# Properties predicted by machine learning for possibly hypothetical materials (not simulated directly)

- GaNi₇Ba₂P₃ [I4̄m2, #119]: ML-DFT (r2SCAN) unscreened intraband plasma energy 3.5 eV
- In₂Y₃Ca [Pmma, #51]: ML-DFT (r2SCAN) v_m 2.8 km/s